Machine-learning estimates for possibly hypothetical materials (not simulated directly):

* Ta3GaSi [Pmc21, no. 26]: ML-r2SCAN reflectance at a wavelength of 450 nm 47.5 %
* Sm2MgZn3Ga4 [P-4m2, no. 115]: ML-r2SCAN reflectance at a wavelength of 450 nm 56.5 %
* BaPd2Al [R-3m]: ML-r2SCAN reflectance at a wavelength of 450 nm 43.0 %
* Ac4La2Ag15O3 [Fm-3m, no. 225]: ML-r2SCAN reflectance at a wavelength of 450 nm 43.7 %
* Ti4Sc2NbMo2 [P-1, no. 2]: ML-r2SCAN reflectance at a wavelength of 450 nm 55.0 %
* MgScPt2 [Fm-3m, no. 225]: ML-r2SCAN reflectance at a wavelength of 450 nm 35.6 %
* ScMg2Zn [Pmma, no. 51]: ML-r2SCAN reflectance at a wavelength of 450 nm 57.2 %
* Ta4Au [Fmmm, no. 69]: ML-r2SCAN reflectance at a wavelength of 450 nm 50.1 %
* BaMgRh [P4/nmm, no. 129]: ML-r2SCAN reflectance at a wavelength of 450 nm 52.2 %
* MnCu4Al [Cmmm, no. 65]: ML-r2SCAN reflectance at a wavelength of 450 nm 46.5 %
* Y2Ir4CuSb3 [P-4m2, no. 115]: ML-r2SCAN reflectance at a wavelength of 450 nm 45.5 %
* Fe2NiRh5 [I4/mmm, no. 139]: ML-r2SCAN reflectance at a wavelength of 450 nm 70.8 %